Estimates for ideal, clean interfaces

Na(110) on YF3(001) (β-YF3 structure) | ML-r2SCAN+rVV10 (remark: this method failed a lab check: a work of adhesion's change between two substrates) | work of interfacial separation per unit area: 0.7 J m-2
Pm-3m Rb3AuO(100) with a P6/mmm YGa2(10-11) overlayer | ML-r2SCAN+rVV10 (remark: this method failed a lab check: work of separation) | interface separation energy: 0.9 J m-2
P63/mmc PtSb(10-11) on P4/mmm CoPt(100) | ML-r2SCAN+rVV10 | interface separation energy: 2.9 J m-2
I4/m Ti5Se4(110) on P63/mcm Nb5N6(10-12) | ML-r2SCAN+rVV10 | interface separation energy: 1.7 J m-2
Cmc21 Si2N2O(110) on P4/mbm KAlF4(001) | ML-r2SCAN+rVV10 | interface separation energy: 1.1 J m-2
R-3m KLuS2(0001) with a P-3m1 Ag2BaS2(10-11) overlayer | ML-r2SCAN+rVV10 | interface separation energy: 0.5 J m-2
F-43m AgI(110) with a Cmcm CaAg(010) overlayer | ML-r2SCAN+rVV10 (remark: this method failed a lab check: work of separation) | interface separation energy: 1.2 J m-2
Mo2B(101) (CuAl2 type) with a Sr(001) overlayer | ML-r2SCAN+rVV10 (remark: this method has passed no lab check, and failed one on pairs that react) | work of interfacial separation per unit area: 2.1 J m-2
Fm-3m HoTe(100) with a Cmcm NbB(001) overlayer | ML-r2SCAN+rVV10 | interface separation energy: 2.3 J m-2
Pnma SrRuO3(100) with a P63/mmc Nb2AlC(0001) overlayer | ML-r2SCAN+rVV10 | interface separation energy: 3.7 J m-2
Pm-3m YbHg(111) with a P63/mcm Sc5Si3(0001) overlayer | ML-r2SCAN+rVV10 | interface separation energy: 2.1 J m-2
Im-3m Li(110) with a R-3m B13C2(01-12) overlayer | ML-r2SCAN+rVV10 | interface separation energy: 3 J m-2